Machine-learning estimates, not calculations

surrogate DFT-HSE06 run on CaF2 in Fm-3m, interstitial H next to interstitial N (remark: shallow levels aren't counted) finished: (+/0) defect level below the bottom of the conduction band = 6.53 eV
ML-estimated DFT-HSE06 run on magnesium monoxide (MgO) in Fm-3m, boron atom occupying a magnesium lattice site complexed with a beryllium atom occupying a magnesium lattice site (remark: shallow levels aren't counted) finished: (+/0) defect level below the bottom of the conduction band = 1.36 eV
ML-predicted DFT-HSE06 run on zinc-blende aluminium arsenide, germanium atom occupying an aluminum lattice site complexed with an aluminum vacancy defect (remark: shallow levels aren't counted) finished: (-/2-) defect level below the bottom of the conduction band = 1.01 eV
ML-DFT-HSE06 run on wurtzite AlN in P63mc, Hf on Al's site next to Mn on Al's site (remark: shallow levels aren't counted) finished: (2+/+) defect level below the bottom of the conduction band = 4.84 eV
ML-predicted DFT-HSE06 run on hafnium(IV) oxide (HfO2) in Pca21, silicon atom occupying an oxygen lattice site complexed with the lithium interstitial (remark: shallow levels aren't counted) finished: (5+/3+) defect level below the bottom of the conduction band = 3.44 eV
ML-estimated DFT-HSE06 run on bixbyite diindium trioxide, phosphorus atom occupying an indium lattice site complexed with the sodium interstitial (remark: shallow levels aren't counted) finished: (2+/+) defect level below the bottom of the conduction band = 0.51 eV
ML-predicted DFT-HSE06 run on wurtzite GaN in P63mc, Nb on Ga's site next to Si on N's site (remark: shallow levels aren't counted) finished: (3+/2+) defect level below the bottom of the conduction band = 2.96 eV
ML-DFT-HSE06 run on beta-gallium sesquioxide, tin atom occupying a gallium lattice site complexed with a tantalum atom occupying a gallium lattice site (remark: shallow levels aren't counted) finished: (3+/2+) defect level below the bottom of the conduction band = 1.19 eV
surrogate DFT-HSE06 run on zinc-blende ZnS, boron atom occupying a zinc lattice site complexed with a molybdenum atom occupying a zinc lattice site (remark: shallow levels aren't counted) finished: (+/0) defect level below the bottom of the conduction band = 0.69 eV
estimated DFT-HSE06 run on Si2N2O in Cmc21, S on N's site next to Y on Si's site (remark: shallow levels aren't counted) finished: (0/2-) defect level below the bottom of the conduction band = 0.96 eV
ML-predicted DFT-HSE06 run on alpha-aluminum(III) oxide, fluorine interstitial complexed with an oxygen self-interstitial (remark: shallow levels aren't counted) finished: (+/0) defect level below the bottom of the conduction band = 6.63 eV
surrogate DFT-HSE06 run on α-quartz SiO2 in P3221, interstitial H next to interstitial K (remark: shallow levels aren't counted) finished: (0/2-) defect level below the bottom of the conduction band = 0.09 eV
ML-estimated DFT-HSE06 run on zinc-blende GaAs in F-43m, O on As's site next to interstitial Mn (remark: shallow levels aren't counted) finished: (+/0) defect level below the bottom of the conduction band = 0.64 eV
estimated DFT-HSE06 run on rutile germanium(IV) oxide in P42/mnm, nitrogen atom occupying an oxygen lattice site complexed with the cobalt interstitial (remark: shallow levels aren't counted) finished: (+/0) defect level below the bottom of the conduction band = 0.67 eV
ML-DFT-HSE06 run on wurtzite zinc monoxide in P63mc, tellurium atom occupying an oxygen lattice site complexed with the carbon interstitial (remark: shallow levels aren't counted) finished: (2+/+) defect level below the bottom of the conduction band = 1.31 eV